# A fitted model's guesses for real and hypothetical materials

With ML-r2SCAN+rVV10 shifted to the HSE06 gap, we obtain for Tl4TiS4 (P21/c) a birefringence value (Δn) at λ = 589 nm of 0.103.